Machine-learning estimates, not calculations

Q: What does ML-estimated r2SCAN+rVV10 give for orthorhombic ZnSiN2(100)/monoclinic MnPS3(001)?
A: The work of separation is 0.5 J/m².

Q: What does ML-estimated r2SCAN+rVV10 give for hexagonal MoSe2(0001)/cubic SrF2(110)?
A: The work of separation is 0.3 J/m².

Q: What does ML-estimated r2SCAN+rVV10 give for P-6m2 MoP(0001) on Im-3m W(100)?
A: The work of separation is 5.8 J/m².

Q: What does ML-estimated r2SCAN+rVV10 give for a Sr(001) coating on Al2O3(11−20) (corundum structure) (remark: this method failed a lab check: a work of adhesion's change between two substrates)?
A: The work of separation is 1.3 J/m².

Q: What does ML-estimated r2SCAN+rVV10 give for I41md NbP(103) on Pm-3m Sr3SnO(100)?
A: The work of separation is 1.7 J/m².

Q: What does ML-estimated r2SCAN+rVV10 give for a Cu(001) coating on Nb2O5(110) (B-type pentoxide type) (remark: this method failed a lab check: a work of adhesion's change between two substrates)?
A: The work of separation is 1.1 J/m².

Q: What does ML-estimated r2SCAN+rVV10 give for hexagonal ScB2(11-20)/TiO2(110) (P42/mnm) (remark: this method failed a lab check: work of separation)?
A: The work of separation is 2 J/m².

Task: estimate the ML-estimated r2SCAN+rVV10 result for hexagonal TaB2(10-11)/cubic LuRh2(111).
Answer: work of separation 3.8 J/m²

Task: estimate the ML-estimated r2SCAN+rVV10 result for hexagonal Nb2GaC(0001)/L21 Co2FeAl(110).
Answer: work of separation 4.9 J/m²

Task: estimate the ML-estimated r2SCAN+rVV10 result for hexagonal MoC(10-10)/WC-type ZrTe(10-10).
Answer: work of separation 0.6 J/m²

Q: What does ML-estimated r2SCAN+rVV10 give for olivine-type Ca2GeO4(100)/trigonal Pr2O2S(0001)?
A: The work of separation is 0.9 J/m².

Q: What does ML-estimated r2SCAN+rVV10 give for P6/mmm ThNi2(10-10) on C2/m AlNbO4(001) (remark: this method failed a lab check: work of separation)?
A: The work of separation is 1.6 J/m².

Task: estimate the ML-estimated r2SCAN+rVV10 result for Pnma LaScO3(001) on P4/nmm BiOI(001).
Answer: work of separation 0.4 J/m²

Task: estimate the ML-estimated r2SCAN+rVV10 result for CsCl-type NdZn(100)/cubic Si(100) (remark: this method failed a lab check: work of separation).
Answer: work of separation 2.6 J/m²

Q: What does ML-estimated r2SCAN+rVV10 give for β-WP2(010)/bcc Mo(110)?
A: The work of separation is 3.4 J/m².

Task: estimate the ML-estimated r2SCAN+rVV10 result for tetragonal Y2BiO2(001)/cubic KZnF3(100) (remark: this method failed a lab check: work of separation).
Answer: work of separation 1.6 J/m²

Task: estimate the ML-estimated r2SCAN+rVV10 result for Im-3m Cs(100) on Fm-3m Na2Te(111) (remark: this method failed a lab check: work of separation).
Answer: work of separation 0.2 J/m²

Task: estimate the ML-estimated r2SCAN+rVV10 result for cubic ScPt3(100)/cubic ZnS(110) (remark: this method failed a lab check: work of separation).
Answer: work of separation 1.7 J/m²

Task: estimate the ML-estimated r2SCAN+rVV10 result for Pm-3m BaSnO3(100) on Pn-3m Cu2O(110).
Answer: work of separation 1.9 J/m²

Task: estimate the ML-estimated r2SCAN+rVV10 result for cubic TmMg(110)/hexagonal Nb2GaC(10-10).
Answer: work of separation 2.4 J/m²

Task: estimate the ML-estimated r2SCAN+rVV10 result for WC-type ZrTe(11-20)/tetragonal NbAs(101).
Answer: work of separation 1.8 J/m²

Task: estimate the ML-estimated r2SCAN+rVV10 result for hexagonal HfB2(10-11)/bcc W(111).
Answer: work of separation 4.1 J/m²

Task: estimate the ML-estimated r2SCAN+rVV10 result for a Fe(110) coating on YB2(10−11) (aluminium diboride type) (remark: this method has passed no lab check, and failed one on pairs that react).
Answer: work of separation 3.8 J/m²

Task: estimate the ML-estimated r2SCAN+rVV10 result for fcc Rh(110)/c-BN(100) (remark: this method failed a lab check: work of separation).
Answer: work of separation 3.4 J/m²

Task: estimate the ML-estimated r2SCAN+rVV10 result for orthorhombic ScGe(001)/tetragonal Ba4Sb2O(001) (remark: this method failed a lab check: work of separation).
Answer: work of separation 1 J/m²

Q: What does ML-estimated r2SCAN+rVV10 give for β-W(100)/monoclinic NbTe2(10-1)?
A: The work of separation is 2.1 J/m².

Q: What does ML-estimated r2SCAN+rVV10 give for Pm-3m RuAl(100) on P63/mmc LaSeF(10-14) (remark: this method failed a lab check: work of separation)?
A: The work of separation is 2.2 J/m².

Task: estimate the ML-estimated r2SCAN+rVV10 result for Pmmn TaNi3(010) on P-3m1 CaMg2Sb2(0001) (remark: this method failed a lab check: work of separation).
Answer: work of separation 2.6 J/m²

Task: estimate the ML-estimated r2SCAN+rVV10 result for cubic TmAu(111)/trigonal SrMg2Bi2(10-11) (remark: this method failed a lab check: work of separation).
Answer: work of separation 1.4 J/m²

Task: estimate the ML-estimated r2SCAN+rVV10 result for fcc Co(111)/B2 TbMg(110).
Answer: work of separation 3.1 J/m²

Task: estimate the ML-estimated r2SCAN+rVV10 result for tetragonal ZnGa2Te4(100)/rhombohedral CuRhO2(10-11).
Answer: work of separation 1.4 J/m²

Q: What does ML-estimated r2SCAN+rVV10 give for orthorhombic BiTi8O7(010)/bcc Mo(111)?
A: The work of separation is 2.8 J/m².